1. Nb3AuGa2 (130) in #65: ML-DFT (r2SCAN) electron work function 4.27 eV
2. Hf3N (111) in #223: ML-DFT (r2SCAN) electron work function 3.96 eV
3. VMnCu4 (100) in #216: ML-DFT (r2SCAN) electron work function 4.35 eV
4. Hf2CSn2 in P-3c1, (0001) surface: ML-r²SCAN+rVV10 electron work function 5.10 eV